Estimates for ideal, clean interfaces

Pnma Ca2GeO4(010) on Pca21 ZrO2(210) by surrogate r2SCAN+rVV10 => work per unit area to separate the interface into two free surfaces 2.2 J m⁻²
Fd-3m NdMg2(111) on a P6_3/mmc Lu(0001) substrate by surrogate r2SCAN+rVV10 => work per unit area to separate the interface into two free surfaces 2.3 J m⁻²
Fm-3m TiC(100) on F-43m CdS(110) by surrogate r2SCAN+rVV10 (remark: this method failed a lab check: work of separation) => work per unit area to separate the interface into two free surfaces 0.7 J m⁻²
P6_3/mmc Tc(10-10) on a Pnma ZrGe(110) substrate by surrogate r2SCAN+rVV10 => work per unit area to separate the interface into two free surfaces 3.7 J m⁻²
P6_3/mmc C(0001) on a C2/c Nb2O5(001) substrate by surrogate r2SCAN+rVV10 (remark: this method failed a lab check: work of separation) => work per unit area to separate the interface into two free surfaces 0.3 J m⁻²
P63/mmc Ti2GaN(0001) on P-3m1 Sb2Te(0001) by surrogate r2SCAN+rVV10 => work per unit area to separate the interface into two free surfaces 2.2 J m⁻²
Im-3m Nb(100) on a C2/m As2Te3(100) substrate by surrogate r2SCAN+rVV10 (remark: this method failed a lab check: work of separation) => work per unit area to separate the interface into two free surfaces 3.6 J m⁻²
P-4m2 InGaAs2(100) [zincblende (110)] on a Fm-3m Rb2PbCl6(110) substrate by surrogate r2SCAN+rVV10 => work per unit area to separate the interface into two free surfaces 0.8 J m⁻²
P42/mmc PtS(101) on I-43d Sc4C3(110) by surrogate r2SCAN+rVV10 => work per unit area to separate the interface into two free surfaces 2.8 J m⁻²
R-3m Sb(0001) on a Cmcm ZrGe2(001) substrate by surrogate r2SCAN+rVV10 => work per unit area to separate the interface into two free surfaces 0.7 J m⁻²
Fm-3m NiO(100) on a Fm-3m KF(100) substrate by surrogate r2SCAN+rVV10 => work per unit area to separate the interface into two free surfaces 0.4 J m⁻²
Pm-3m Pd3Sn(111) on a R-3 MgPSe3(0001) substrate by surrogate r2SCAN+rVV10 (remark: this method failed a lab check: work of separation) => work per unit area to separate the interface into two free surfaces 0.6 J m⁻²